ML estimates for materials that may not exist (not calculations):

ML-r2SCAN+rVV10 with HSE06 band edges run on trigonal CaZn2P2 (10-11) covered by trigonal MgAl2C2 (10-11) finished: VBM of MgAl2C2 relative to CaZn2P2 = -0.17 eV
ML-r2SCAN meta-GGA run on B13N2 (#166), interchange of one B atom and one N atom, charge: 0 finished: E_f (close antisite pair) = 1.83 eV
ML-r2SCAN meta-GGA run on hafnon (HfSiO4), iron substituting for hafnium (remark: further charges may be stable) finished: donor level (+1/0) above Ev = 0.58 eV
ML-r2SCAN+rVV10 run on Ra(NH3)2Br2 (R-3m) finished: average electron effective mass = 0.36 m0
ML-r2SCAN+rVV10 run on monolayer Sb2Te3 on TiTe2 finished: work of separation without relaxation = 0.26 J m⁻²
ML-r2SCAN+rVV10 run on Sc3SnS6 (R-3) finished: shear modulus of elasticity = 32.2 GPa
an ML model of a dielectric-dependent hybrid+SOC run on BiGa0.75Sc0.25O3/LaAlO3 interface on Sr0.5Pb0.5Hf0.5Ti0.5O3(001) (remark: this method failed a lab check) finished: VBM of BiGa0.75Sc0.25O3 relative to LaAlO3 = 0.76 eV
ML-r2SCAN+rVV10 with HSE06 band edges run on cubic Cs2SnCl6 (100) covered by rhombohedral InSe (0001) finished: VBM of InSe relative to Cs2SnCl6 = 1.22 eV
ML-r2SCAN meta-GGA run on K3NaGa4O8 (#14) finished: shear modulus of elasticity = 31.4 GPa
ML-HSE06 hybrid DFT run on Sr2Si (Pnma), Ho on Sr's site (remark: further charges may be stable; 4f levels left out) finished: donor level (+1/0) above Ev = 0.81 eV
ML-r2SCAN+rVV10 run on HoMnPS (#62) finished: direction-averaged phonon thermal conductivity of the isotopically pure crystal at 300 K from the Boltzmann transport equation with r2SCAN = 6.9 W m⁻¹ K⁻¹
ML-r2SCAN+rVV10 run on Ru3V (Fm-3m) finished: shear modulus of elasticity = 129 GPa
ML-r2SCAN+rVV10 with HSE06 band edges run on VSe2/1L BiOBr junction (remark: this method failed a lab check) finished: Schottky barrier height for electrons = 0.34 eV
ML-r2SCAN meta-GGA run on Zr8N7 (Fm-3m) finished: ωp = 4.08 eV
ML-r2SCAN+rVV10 run on Co (10-10)/1L WSi2N4 junction finished: work of separation without relaxation = 0.54 J m⁻²
ML-r2SCAN+rVV10 run on MnTiVS4 (#8), neutral sulfur vacancy, S-rich limit finished: E_f = 3.48 eV